Crystal & Space group & Case & Theory & Remark & Result \\
\hline
Mg$_{14}$TiVO$_{16}$ & P4/mmm & - & ML-r2SCAN+U & - & largest atom-resolved magnetic moment 2.2 μB \\
Ti$_{6}$MoIr$_{5}$ & P2/m & - & ML-r2SCAN & - & density of states at the Fermi level 0.6 per eV per atom \\
Sr3Al2P4 & C2/c & In on Al's site & ML-HSE06 & further charges may be stable & trap depth E$_{c}$ − E$_{t}$ (0/-1) 0.0 eV \\
RaYCuSe$_{3}$ & P2$_{1}$/m & - & ML-r2SCAN & - & r2SCAN-calculated gap in the absence of spin-orbit effects 0.9 eV \\
Zn$_{3}$InAlO$_{6}$ & R3m & - & ML-r2SCAN & - & F$_{vib}$(200 K) 57 meV/atom \\
ZnAl$_{4}$As$_{4}$Te & Cmc2$_{1}$ & - & ML-r2SCAN & - & elastic modulus 97 GPa \\
MoNi$_{12}$In$_{3}$ & P4/mmm & - & ML-r2SCAN & - & electron spin polarisation at ε$_{F}$ -41 % \\
Ba$_{8}$PtGe$_{2}$O$_{14}$ & C2/m & - & ML-r2SCAN & - & mass per unit volume 6.5 g/cm^3 \\